Surrogate-model predictions

| compound | space group | system | method | result |
|---|---|---|---|---|
| rhombohedral lanthanum aluminate | - | La antisite on the Al site neighboring a P substitutional on Al (La_Al–P_Al) | estimated HSE06 hybrid DFT | complex binding energy (E_F at the CBM, positive means attraction) 0.39 eV |
| monoclinic IGZO (InGaZnO₄) | P2/m | Mg substitutional on In neighboring a Ti substitutional on Ga (Mg_In–Ti_Ga), an ordered alloy | ML-estimated HSE06 hybrid DFT | complex binding energy (Mg_In⁰ + Ti_Ga¹⁺ → (Mg_In-Ti_Ga)¹⁺, positive means attraction) 0.06 eV |
| CuAu-I ordered InGaAs₂ | - | Hf substitutional on Ga neighboring a Si substitutional on Ga (Hf_Ga–Si_Ga), an ordered alloy | ML-predicted HSE06 hybrid DFT | complex binding energy (neutral defects, positive means attraction) -0.26 eV |
| hexagonal lanthanum oxide | - | Cu substitutional on La neighboring a Zr substitutional on La (Cu_La–Zr_La) | ML-HSE06 hybrid DFT | complex binding energy (neutral defects, positive means attraction) 3.81 eV |
| C | Fd-3m | Si on C's site next to interstitial C | estimated HSE06 hybrid DFT | complex binding energy (neutral defects, positive means attraction) 1.21 eV |
| wurtzite gallium nitride | - | Cd substitutional on Ga neighboring a Zn substitutional on Ga (Cd_Ga–Zn_Ga) | ML-predicted HSE06 hybrid DFT | complex binding energy (Cd_Ga⁰ + Zn_Ga⁰ → (Cd_Ga-Zn_Ga)⁰, positive means attraction) 0.36 eV |
| β-silicon nitride | - | Ge substitutional on Si neighboring a Sb substitutional on Si (Ge_Si–Sb_Si) | surrogate HSE06 hybrid DFT | complex binding energy (E_F at the CBM, positive means attraction) -1.21 eV |
| o-hafnium oxide | Pca2₁ | Ti substitutional on Hf neighboring the Cu interstitial (Ti_Hf–Cuᵢ) | ML-estimated HSE06 hybrid DFT | complex binding energy (neutral defects, positive means attraction) 2.2 eV |
| cubic boron arsenide | - | O substitutional on As neighboring the N interstitial (O_As–Nᵢ) | ML-HSE06 hybrid DFT | complex binding energy (O_As¹⁺ + Nᵢ¹⁻ → (O_As-Nᵢ)⁰, positive means attraction) 2.48 eV |
| 4H-silicon carbide | - | Cu substitutional on C neighboring the Mn interstitial (Cu_C–Mnᵢ) | ML-HSE06 hybrid DFT | complex binding energy (Cu_C⁰ + Mnᵢ¹⁺ → (Cu_C-Mnᵢ)¹⁺, positive means attraction) 2.43 eV |
| rutile germanium dioxide | P4₂/mnm | Cl substitutional on O neighboring a Ga substitutional on O (Cl_O–Ga_O) | estimated HSE06 hybrid DFT | complex binding energy (Cl_O¹⁺ + Ga_O⁰ → (Cl_O-Ga_O)¹⁺, positive means attraction) 0.51 eV |
| h-BN | P63/mmc | As on N's site next to interstitial Li | ML-HSE06 hybrid DFT | complex binding energy (neutral defects, positive means attraction) 1.61 eV |
| cuprite (cuprous oxide) | - | Cu vacancy neighboring the F interstitial (V_Cu–Fᵢ) | ML-estimated HSE06 hybrid DFT | complex binding energy (V_Cu⁰ + Fᵢ⁰ → (V_Cu-Fᵢ)⁰, positive means attraction) 1.94 eV |
| diamond cubic Si | Fd-3m | Ca on Si's site next to interstitial H | estimated HSE06 hybrid DFT | complex binding energy (Ca_Si¹⁻ + Hᵢ¹⁺ → (Ca_Si-Hᵢ)⁰, positive means attraction) 1.55 eV |
| β-gallium oxide | - | F interstitial neighboring a Ga interstitial (Fᵢ–Gaᵢ) | ML-HSE06 hybrid DFT | complex binding energy (Fᵢ¹⁻ + Gaᵢ¹⁺ → (Fᵢ-Gaᵢ)⁰, positive means attraction) 0.88 eV |
| 2H-WSe2 | P63/mmc | La on W's site next to P on Se's site | surrogate HSE06 hybrid DFT | complex binding energy (La_W¹⁺ + P_Se⁰ → (La_W-P_Se)¹⁺, positive means attraction) 0.88 eV |
| 2H-molybdenum disulfide | P6₃/mmc | As substitutional on S neighboring a C substitutional on S (As_S–C_S) | surrogate HSE06 hybrid DFT | complex binding energy (neutral defects, positive means attraction) 0.88 eV |
| zinc-blende SiGe | F-43m | interstitial H next to interstitial N, an ordered alloy | ML-estimated HSE06 hybrid DFT | complex binding energy (neutral defects, positive means attraction) 2.23 eV |
| cubic calcium fluoride | - | O substitutional on F neighboring a Ca vacancy (O_F–V_Ca) | surrogate HSE06 hybrid DFT | complex binding energy (O_F⁰ + V_Ca²⁻ → (O_F-V_Ca)²⁻, positive means attraction) 0.32 eV |
| germanium-I | - | Cl substitutional neighboring the Be interstitial (Cl_Ge–Beᵢ) | ML-HSE06 hybrid DFT | complex binding energy (Cl_Ge¹⁺ + Beᵢ⁰ → (Cl_Ge-Beᵢ)¹⁺, positive means attraction) 1.75 eV |
| ZB gallium arsenide | - | Be substitutional on Ga neighboring a F substitutional on As (Be_Ga–F_As) | estimated HSE06 hybrid DFT | complex binding energy (Be_Ga¹⁻ + F_As²⁺ → (Be_Ga-F_As)¹⁺, positive means attraction) 1 eV |
| anatase TiO2 | I41/amd | As on O's site next to Mg on Ti's site | estimated HSE06 hybrid DFT | complex binding energy (neutral defects, positive means attraction) 3.54 eV |
| 2H-WS2 | P63/mmc | Mn on W's site next to Si on W's site | ML-estimated HSE06 hybrid DFT | complex binding energy (neutral defects, positive means attraction) 0.54 eV |
| alpha-Al2O3 | R-3c | N on O's site next to interstitial K | ML-estimated HSE06 hybrid DFT | complex binding energy (N_O¹⁻ + Kᵢ¹⁻ → (N_O-Kᵢ)²⁻, positive means attraction) 0.13 eV |